# A fitted model's guesses

crystal  theory  remark  Schottky barrier to the conduction band [eV]
LaH2 on AlGaSb2(001)  ML-r²SCAN with HSE06 band edges  this method failed a lab check  0.12
HfAl$_{3}$/Ga$_{2}$AsP (001) interface  ML-r²SCAN with HSE06 band edges  this method failed a lab check  0.88
YGa2 on SiGe(001)  ML-r²SCAN with HSE06 band edges  this method failed a lab check  0.38
Yb3Ge5 on AlGaN2(000-1)  ML-r²SCAN with HSE06 band edges  this method failed a lab check  2.36
LaCu$_{2}$/ZnTe (001) interface  ML-r²SCAN with HSE06 band edges  this method failed a lab check  0.63
HfSn/AlGaN$_{2}$ (000$\bar{1}$) interface  ML-r²SCAN with HSE06 band edges  this method failed a lab check  1.77
GdSi/Ge (111) interface  ML-r²SCAN with HSE06 band edges  this method failed a lab check; 4f levels left out  0.43
MgPd/InGaP$_{2}$ (001) interface  ML-r²SCAN with HSE06 band edges  this method failed a lab check  0.78
ScPd$_{3}$/Si (111) interface, with Al segregation  ML-r²SCAN with HSE06 band edges  this method failed a lab check  0.61
AgZn on Si(110)  ML-r²SCAN with HSE06 band edges  this method failed a lab check  0.69
RhGe/AlGaN$_{2}$ (000$\bar{1}$) interface  ML-r²SCAN with HSE06 band edges  this method failed a lab check  2.22
CuTe/AlP (001) interface  ML-r²SCAN with HSE06 band edges  this method failed a lab check  0.79
HfAl3 on Si(110)  ML-r²SCAN with HSE06 band edges  this method failed a lab check  0.40
Ti$_{2}$AlC/Si (100) interface, with As segregation  ML-r²SCAN with HSE06 band edges  this method failed a lab check  0.26
Sn/AlN (0001) interface  ML-r²SCAN with HSE06 band edges  this method failed a lab check  2.10
Ta5Si3 on BP(001)  ML-r²SCAN with HSE06 band edges  this method failed a lab check  1.14
Zr$_{2}$Cu/AlSb (110) interface  ML-r²SCAN with HSE06 band edges  this method failed a lab check  0.77
Ni$_{3}$Si/diamond (111) interface  ML-r²SCAN with HSE06 band edges  this method failed a lab check  4.45
ScAl$_{3}$/SiGe (110) interface  ML-r²SCAN with HSE06 band edges  this method failed a lab check  0.56
TiIr$_{3}$/Si (110) interface, with Bi segregation  ML-r²SCAN with HSE06 band edges  this method failed a lab check  0.51
Pd$_{3}$B/InGaP$_{2}$ (001) interface  ML-r²SCAN with HSE06 band edges  this method failed a lab check  0.92
WB on AlGaAs2(001)  ML-r²SCAN with HSE06 band edges  this method failed a lab check  0.96
NbPt$_{2}$/BeTe (001) interface  ML-r²SCAN with HSE06 band edges  this method failed a lab check  2.09
Rh$_{2}$Sb/Si (100) interface, with Cl segregation  ML-r²SCAN with HSE06 band edges  this method failed a lab check  0.59